Learned estimates of DFT results for materials that may not exist (not calculations).

When ScRhPtGa (F-43m) is calculated with ML-r²SCAN, the hydrostatic bulk modulus is 158 GPa.
When a (11$\bar{2}$0) slab of Cs$_2$Mo$_4$O$_{13}$ (P6$_3$) (from the bulk band edges) is calculated with ML-HSE06, the electron affinity is 4.08 eV.
We ran ML-r²SCAN on MgSiAs$_2$ (I$\bar{4}$2d) (absolute temperature 300 K) and found that its median lifetime (heat carriers) is 70 ps.
When Zn6Ni23FeO30 (Cm) is calculated with ML-r2SCAN+U, the lead of parallel spins over the best other order is -70 meV per magnetic atom.
When CrNGe (I4/mmm) is calculated with ML-r²SCAN, the volume is 12.1 Å³ per atom.
When DyGaSb (P6$_3$/mmc) is calculated with ML-r²SCAN, the reflectance (dip in reflectance) is 46.2 %.
When CaAu$_4$Si (C2) is calculated with ML-r²SCAN, the interband ε2 (3 eV) is 8.5.
We ran ML-HSE06 on CdTiAs$_2$ (I$\bar{4}$2d) and found that its predicted least direct gap is 1.66 eV.
We ran ML-r2SCAN+U on Na$_2$Mn$_2$O$_3$ (P2$_1$/c) and found that its net magnetic moment is 0.000 μB per atom.
We ran ML-r²SCAN on La$_3$Ru$_2$In$_3$ (Cmcm) and found that its states at the Fermi level is 0.672 per eV per atom.
When WAu$_2$Zn (Fm$\bar{3}$m) is calculated with ML-r²SCAN, the reflectance (450 nm) is 52.8 %.
When Ba$_7$Ca$_7$In$_{14}$NiAu$_9$ (I$\bar{4}$) is calculated with ML-r²SCAN, the lowest plasma frequency is 2.00 eV.